ML-r2SCAN meta-GGA gives SeCrPd2 in Cmmm a plasma frequency of 3.24 eV.
ML-r2SCAN meta-GGA predicts that TiTe2Ru2SeO3 in P4/nmm, no. 129 has a plasma frequency of 2.79 eV.
ML-r2SCAN meta-GGA gives Ta4AgMo4Rh6Au in C2/m, no. 12 a plasma frequency of 3.74 eV.
ML-r2SCAN meta-GGA predicts that Ra5Cr2Sb in I4/mcm has a plasma frequency of 1.33 eV.
ML-r2SCAN meta-GGA gives Nb3TlB in Pm-3m, no. 221 a plasma frequency of 3.38 eV.
ML-r2SCAN meta-GGA gives Ti3Ni2Al3 in P-62m, no. 189 a plasma frequency of 2.99 eV.
ML-r2SCAN meta-GGA gives Hf2CrCo3 in R-3m a plasma frequency of 3.17 eV.
ML-r2SCAN meta-GGA predicts that ScCu4V2 in P42/mnm, no. 136 has a plasma frequency of 2.33 eV.
ML-r2SCAN meta-GGA gives Y5Mn2Sb in I4/mcm a plasma frequency of 1.67 eV.
ML-r2SCAN, from the Fermi surface predicts that CsNa3Fe48As24 in Pmn21, no. 31 has a ⟨ħω_p⟩ of 1.50 eV.
ML-r2SCAN meta-GGA gives Tb2Ni2Ge3B in Fmmm, no. 69 a plasma frequency of 3.35 eV.
ML-r2SCAN, from the Fermi surface predicts that Mg4Zr2Cu7Ni6Ge2 in P1, no. 1 has a ⟨ħω_p⟩ of 3.18 eV.
ML-r2SCAN+rVV10 predicts that Mg4Bi3 in I-43d, no. 220 has a plasma frequency of 3.27 eV.
ML-r2SCAN meta-GGA gives Y4In3Ga in P4/mmm, no. 123 a plasma frequency of 3.54 eV.
ML-r2SCAN meta-GGA predicts that Sc6Ru5As in Immm has a plasma frequency of 4.35 eV.
ML-r2SCAN meta-GGA gives BaLa4In5 in P4/mmm a plasma frequency of 2.98 eV.
ML-r2SCAN meta-GGA predicts that In12RhGe3 in Pmmm, no. 47 has a plasma frequency of 5.10 eV.
ML-r2SCAN meta-GGA predicts that Ba6RhPt2 in Pnnm, no. 58 has a plasma frequency of 1.87 eV.
ML-r2SCAN, from the Fermi surface gives Ti6IrPd in Pm-3 a ⟨ħω_p⟩ of 2.89 eV.
ML-r2SCAN, from the Fermi surface gives Ba2Nb8TlO13 in I4mm, no. 107 a ⟨ħω_p⟩ of 2.41 eV.
ML-r2SCAN meta-GGA predicts that Ce10Mg4AgSn6Pb3 in Pm, no. 6 has a plasma frequency of 0.99 eV.
ML-r2SCAN meta-GGA gives Sn3Ag4 in R-3 a plasma frequency of 5.48 eV.
ML-r2SCAN meta-GGA gives Sn6Ru5 in Immm, no. 71 a plasma frequency of 2.86 eV.
ML-r2SCAN meta-GGA gives NdRh3Sb2 in Imm2, no. 44 a plasma frequency of 2.29 eV.
ML-r2SCAN meta-GGA gives LaZn12Cu3Ni5 in I212121 a plasma frequency of 3.97 eV.
ML-r2SCAN meta-GGA gives Pd2RuTe4 in C2/m a plasma frequency of 3.65 eV.
ML-r2SCAN meta-GGA gives Zr3NiIrPdZn3 in P-6, no. 174 a plasma frequency of 3.41 eV.
ML-r2SCAN meta-GGA gives Ca2RhAl3 in R-3m, no. 166 a plasma frequency of 4.86 eV.
ML-r2SCAN meta-GGA gives Hf2GaBi2SbAu2 in R-3, no. 148 a plasma frequency of 2.71 eV.
ML-r2SCAN meta-GGA predicts that Ti9N in R-3m, no. 166 has a plasma frequency of 2.16 eV.
ML-r2SCAN meta-GGA predicts that Pd8SnGa2 in Immm, no. 71 has a plasma frequency of 4.75 eV.
ML-r2SCAN meta-GGA predicts that Ag3InO4 in P-43n, no. 218 has a plasma frequency of 2.12 eV.